Predictions of a model fitted to DFT for real and hypothetical materials (not simulated directly)

* CdZnTe2(001) contacted by Nb3In: ML-DFT-r2SCAN interfacial energy γ 0.66 J m-2